{"formula": "CuZn (110) contact to PtSe2 monolayer", "xc": "ML-r2SCAN+rVV10", "work of adhesion W_adh for rigid separation [J/m²]": 0.92}
{"formula": "Cu3Au (111) contact to PtTe2 monolayer", "xc": "ML-r2SCAN+rVV10", "work of adhesion W_adh for rigid separation [J/m²]": 1.16}
{"formula": "monolayer PbI2 on ZrSiSe", "xc": "ML-r2SCAN+rVV10", "work of adhesion W_adh for rigid separation [J/m²]": 0.21}
{"formula": "Cr (110) contact to PtTe2 monolayer", "xc": "ML-r2SCAN+rVV10", "work of adhesion W_adh for rigid separation [J/m²]": 2.00}
{"formula": "IrTe2 contact to α-In2Se3 monolayer (tetrahedral In down)", "xc": "ML-r2SCAN+rVV10", "work of adhesion W_adh for rigid separation [J/m²]": 0.28}
{"formula": "monolayer GaTe on Ca2N", "xc": "ML-r2SCAN+rVV10", "work of adhesion W_adh for rigid separation [J/m²]": 1.48}
{"formula": "VN (100) contact to BiOI monolayer", "xc": "ML-r2SCAN+rVV10", "work of adhesion W_adh for rigid separation [J/m²]": 0.39}
{"formula": "Sb (0001) contact to GaTe monolayer", "xc": "ML-r2SCAN+rVV10", "work of adhesion W_adh for rigid separation [J/m²]": 0.21}
{"formula": "monolayer GeS on RuO2(110)", "xc": "ML-r2SCAN+rVV10", "work of adhesion W_adh for rigid separation [J/m²]": 2.06}
{"formula": "monolayer ZrS3 on TiN(100)", "xc": "ML-r2SCAN+rVV10", "work of adhesion W_adh for rigid separation [J/m²]": 1.31}
{"formula": "monolayer TiS3 on VTe2", "xc": "ML-r2SCAN+rVV10", "work of adhesion W_adh for rigid separation [J/m²]": 0.31}
{"formula": "Os (10-10) contact to PtSe2 monolayer", "xc": "ML-r2SCAN+rVV10", "work of adhesion W_adh for rigid separation [J/m²]": 2.44}
{"formula": "monolayer ZrNCl on Pd(100)", "xc": "ML-r2SCAN+rVV10", "work of adhesion W_adh for rigid separation [J/m²]": 0.57}
{"formula": "Pd (100) contact to MoSe2 monolayer", "xc": "ML-r2SCAN+rVV10", "work of adhesion W_adh for rigid separation [J/m²]": 1.46}
{"formula": "Pt (110) contact to antimonene monolayer", "xc": "ML-r2SCAN+rVV10", "work of adhesion W_adh for rigid separation [J/m²]": 3.27}
{"formula": "Pt (111) contact to GeS monolayer", "xc": "ML-r2SCAN+rVV10", "work of adhesion W_adh for rigid separation [J/m²]": 2.30}